CaScNb2O6 (space group Pmmm) by ML-r2SCANh => E_form -3.12 eV atom⁻¹
Bi2As2F15 (space group P1) by ML-HSEsol => estimated bandgap 5.92 eV
SrYGaSiTe6 (space group Pc) by ML-r2SCAN+rVV10 => estimated bandgap 1.06 eV
Ag2HfS3 (space group C2/m) by ML-r2SCAN => electron effective mass 0.96 m_0
tristrontium aluminate (space group P-3m1), v_Al center by ML-DD-RSH-CAM (remark: further charges may be stable) => trap level Et − Ev (+/0) 1.88 eV
La5AuTe4(100) surface (space group C2/m) by ML-r2SCAN => γ_surf 0.54 J/m^2
Ba3Ni7Si2 (space group Cmmm) by ML-r2SCAN => compression modulus 62 GPa
MoRu2Bi (space group P4/mmm), (001) surface by ML-PBEsol => γ_surf 0.54 J/m^2
Sm3AlO6(021) surface (space group Cmc2_1) by ML-r2SCAN (remark: 4f levels left out) => valence band maximum below the vacuum level 5.26 eV
MnZn5(001) surface (space group Amm2) by ML-r2SCAN => vacuum work function 4.27 eV
MgB26 (space group P-4n2), at 300 K by ML-r2SCAN => isotopically pure lattice thermal conductivity 11.5 W m-1 K-1
Al21InGa2As24 (space group Pnn2) by ML-r2SCAN => isotopically pure average lattice thermal conductivity at 300 K (r2SCAN, BTE) 36 W m-1 K-1
53ZrO2-47GeO2 glass (mol%) by ML-r2SCAN (remark: a learned potential made the glass) => static dielectric constant 14.5
Rb2Pd3PtO6 (space group Cm) by ML-HSE06, on the structure from r2SCAN+U => high-frequency dielectric constant 4.86
Al0.7Ta0.3O0.919N0.587 glass by ML-r2SCAN (remark: a learned potential made the glass) => estimated gap with tail states 2.70 eV
Cu2InAlS4 (space group I-42m) by ML-r2SCAN => estimated bandgap 0.87 eV